Estimates for ideal, clean interfaces

Q: What does ML-r²SCAN+rVV10 give for P6$_{3}$/mmc Na$_{3}$As (0001) on R$\bar{3}$m BaTiF$_{6}$ (11$\bar{2}$0)?
A: The work of separation is 0.56 J/m².

Task: estimate the ML-r²SCAN+rVV10 result for Fm$\bar{3}$m Ir (111) on I4/mcm Mo$_{5}$Si$_{3}$ (110).
Answer: work of separation 5.55 J/m²

Task: estimate the ML-r²SCAN+rVV10 result for R$\bar{3}$m KErS$_{2}$ (10$\bar{1}$4) on F$\bar{4}$3m AlP (110).
Answer: work of separation 0.7 J/m²

Q: What does ML-r²SCAN+rVV10 give for Fm-3m NbN(100) on Fm-3m RbI(100) (remark: this method failed a lab check: work of separation)?
A: The work of separation is 0.38 J/m².

Q: What does ML-r²SCAN+rVV10 give for Pm$\bar{3}$m PaIr$_{3}$ (110) on Pnnm InS (010) (remark: this method failed a lab check: work of separation)?
A: The work of separation is 2.92 J/m².

Q: What does ML-r²SCAN+rVV10 give for Im$\bar{3}$m Ta (110) on P4/nmm BaHCl (001) (remark: this method failed a lab check: work of separation)?
A: The work of separation is 0.64 J/m².

Q: What does ML-r²SCAN+rVV10 give for Pm$\bar{3}$m HoTl (111) on Pm$\bar{3}$m YMg (110)?
A: The work of separation is 1.87 J/m².

Q: What does ML-r²SCAN+rVV10 give for Pm-3m TiIr3(100) on Cmcm YGe(010)?
A: The work of separation is 4.15 J/m².

Q: What does ML-r²SCAN+rVV10 give for I4$_{1}$/amd WB (001) on Fm$\bar{3}$m TaC (100)?
A: The work of separation is 3.85 J/m².

Task: estimate the ML-r²SCAN+rVV10 result for Pm-3m TiIr3(111) on P63/m Ti3Se4(10-10).
Answer: work of separation 2.34 J/m²

Task: estimate the ML-r²SCAN+rVV10 result for R-3m Bi(0001) on Cmcm ZrGe2(010).
Answer: work of separation 1.04 J/m²

Task: estimate the ML-r²SCAN+rVV10 result for Cmc2$_{1}$ Si$_{2}$N$_{2}$O (100) on I$\bar{4}$2d CaGeN$_{2}$ (110).
Answer: work of separation 2.03 J/m²

Task: estimate the ML-r²SCAN+rVV10 result for R-3m B6O(01-12) on F-43m BN(100).
Answer: work of separation 4.1 J/m²

Task: estimate the ML-r²SCAN+rVV10 result for Pm$\bar{3}$m LaZn (110) on P6$_{3}$mc ZnO (10$\bar{1}$0) (remark: this method failed a lab check: work of separation).
Answer: work of separation 2.56 J/m²

Task: estimate the ML-r²SCAN+rVV10 result for Im-3m Mo(110) on I-42d CuInS2(110) (remark: this method failed a lab check: work of separation).
Answer: work of separation 2.6 J/m²

Q: What does ML-r²SCAN+rVV10 give for Fm-3m TiN(100) on P4/mmm MnPt(110)?
A: The work of separation is 1.94 J/m².